Compound & Symmetry & Case & Functional & Remark & Result \\
\hline
ThO$_{2}$ (110)/Pd (111) interface & - & - & ML-r²SCAN+rVV10 with HSE06 band edges & - & electron barrier 3.83 eV \\
Sb11O16(VO4) & P1 & - & ML-r2SCAN & - & mean electron mass 8.2 m_e \\
yttrium iron sulfide Y$_{2}$FeS$_{4}$ & Cmc2$_{1}$, orthorhombic & - & ML-HSE06 & - & energy of formation -1.85 eV/atom \\
ZnNb$_{3}$LaCa$_{5}$N$_{10}$ & P1, triclinic & - & ML-r2SCAN & - & energy of formation -1.28 eV/atom \\
cubic Cu (111)/tetragonal Cu$_{2}$CdSnTe$_{4}$ (101) contact & - & - & ML-r²SCAN+rVV10 with HSE06 band edges & this method failed a lab check & electron barrier 0.18 eV \\
ordered Sb$_{2}$Se$_{2.5}$S$_{0.5}$ & Pmn2$_{1}$, orthorhombic & neutral vacant sulfur site ($\mathrm{Va_{S}}$), sulfur-rich environment & ML-r²SCAN+rVV10 & - & defect formation energy 1.61 eV \\
NiPd$_{6}$Au$_{2}$ intermetallic & Fmmm, orthorhombic & - & ML-r2SCAN & - & estimated band gap 0.00 eV \\
potassium metaarsenate (KAsO$_{3}$) & R$\bar{3}$, rhombohedral & - & ML-r2SCAN & without LO-TO splitting & top optical phonon 734 cm-1 \\
Y$_{10}$In$_{3}$Ge$_{4}$Pt$_{6}$C$_{2}$ & R$\bar{3}$m, rhombohedral & (11$\bar{2}$3) surface plane & ML-r2SCAN & - & work function 3.54 eV \\
Rh2CrGa & Fm-3m & - & ML-r2SCAN & - & estimated band gap 0.00 eV \\
silver magnesium indium sulfide AgMg$_{3}$InS$_{5}$ & P2$_{1}$, monoclinic & - & ML-r2SCAN & - & shear modulus 18.2 GPa \\
ordered ZnS$_{0.25}$Se$_{0.75}$ & P$\bar{4}$3m, cubic & zinc interstitial migration, ion charge: 2, path: the easiest & ML-HSE06 on a learned potential's paths & - & migration barrier 0.63 eV \\
GeSiS$_{3}$ & P$\bar{1}$, triclinic & (001) surface plane & ML-r²SCAN+rVV10 & - & ionization energy 6.08 eV \\
Ag$_{2}$H$_{25}$C$_{25}$N$_{7}$O$_{10}$ & R$\bar{3}$, rhombohedral & - & ML-HSE06 & - & estimated band gap 3.35 eV \\
hexagonal Mg (10$\bar{1}$0)/orthorhombic LaInO$_{3}$ (100) contact & - & - & ML-r²SCAN+rVV10 with HSE06 band edges & this method failed a lab check & electron barrier 0.64 eV \\
cesium hexafluorogermanate (Cs$_{2}$GeF$_{6}$) & Fm$\bar{3}$m, cubic & - & ML-r2SCAN & without LO-TO splitting & top optical phonon 602 cm-1 \\